Rough figures, taken from calculations and perturbed at random.

We consider a nitrogen-on-oxygen substitution next to a niobium-on-tin substitution (N_O–Nb_Sn) in tetragonal rutile tin(IV) oxide, for which the approximate r²SCAN minimum energy found with respect to the nearest pair for charge 0 and defect–defect distance 4.83 Å is 0.7 eV.
The dopant segregation energy (interface minus Ge bulk) for Te_Ge at the GaAs/Ge(001) heterointerface (areal density 0.78 × 10¹⁴ cm⁻²), according to approximate r²SCAN, is -0.24 eV.
The value we adopt for the approximate r²SCAN free energy of grain boundary segregation of Mg in Pt at 500 K is 0.2 eV.
Approximate HSE06 metastable E_CBM - E(+4/+3) for a molybdenum-on-indium substitution next to a nitrogen-on-oxygen substitution (Mo_In–N_O) in cubic diindium trioxide (remark: the host may rearrange around Mo_In–N_O(+4)): about 1.81 eV.
Applied to MoS2 on In2Se3-tet, approximate r2SCAN+rVV10 with HSE06 band edges gives the conduction band offset (MoS2 relative to In2Se3-tet) as about -0.3 eV.
[approximate r²SCAN] The energy of the highest-lying transition state in which the impurity atom moves for zirconium-vacancy-assisted migration of zirconium-site manganese in zirconium(III) nitride (ZrN) (Fm-3m, rock-salt) (remark: The lowest form has the vacancy as far from the guest as the definition allows, so they may repel, and be kept together only by the definition) is 1.3 eV.
We consider Se in place of N at the interface of AlN on GaN(0001) (2.85×10¹⁴ per cm²), for which the approximate HSE06 ΔE_seg (GaN bulk → interface) is 0.00 eV.
At the approximate r2SCAN (Ansatz, on a learned potential's structure, mesh ang: 48) level, the segregation energy normalised per defect for the Rh Σ19(331) GB with co-segregated H (interstitial site 2) and Si (small-volume substitutional site) is about -0.61 eV.
The approximate r2SCAN+rVV10 with HSE06 band edges functional places the conduction band offset (GaSe relative to Sb2Te2Se) for the GaSe/Sb2Te2Se vdW heterojunction at 1.07 eV.
Based on approximate HSE06 + SOC, the valence band offset (Zn0.4375Cd0.5Mg0.0625S0.125Te0.875 relative to Hg0.25Cd0.625Mg0.125Se0.625Te0.375) for Zn0.4375Cd0.5Mg0.0625S0.125Te0.875/Hg0.25Cd0.625Mg0.125Se0.625Te0.375 on a (110) GaSb substrate is estimated at about 0.4 eV.
For O_i at the Ge/Si0.25Ge0.75(001) heterointerface (areal density 1.59 × 10¹⁴ cm⁻²) (remark: the alloy is an ordered stand-in), we find the approximate HSE06 energy of the interstitial configuration in the interior of germanium, measured from the primary interface site to be about 1.77 eV.
If approximate HSE06 + SOC is used for MgTe/Mg0.5625Cd0.4375Te on a (001) CdTe substrate, the resulting conduction band offset (Cd0.4375Mg0.5625Te relative to MgTe) is about -0.6 eV.
Property: metastable E(−2/−3) - E_VBM; system: Mg on Hf's site next to Mg on Hf's site in HfO2 (Pca21); approximate r²SCAN value: 1.39 eV.
The energy of the substitutional solute deep inside the Ge region, relative to the primary interface site that approximate r²SCAN assigns to Tl_Ge at the GaAs/Ge(001) heterointerface (areal density 1.55 × 10¹⁴ cm⁻²) is about 0.66 eV.
Evaluating the metastable E(−1/−2) - E_VBM for a magnesium-on-hafnium substitution next to an interstitial fluorine atom (Mg_Hf–F_i) in m-hafnium(IV) oxide (remark: Mg_Hf–F_i(-1) can rearrange into a lower defect; Mg_Hf–F_i can rearrange into a lower defect) with approximate r²SCAN gives about 1.36 eV.
We report the approximate r²SCAN E(+1/−1) - E_VBM for a carbon-on-oxygen substitution next to a zinc-on-aluminum substitution (C_O–Zn_Al) in sapphire (aluminum(III) oxide) as 2.7 eV.
The table lists the approximate r2SCAN+rVV10 with HSE06 band edges conduction band offset (WTe2 relative to PdSe2) for the WTe2/PdSe2 vdW heterojunction as about -0.39 eV.
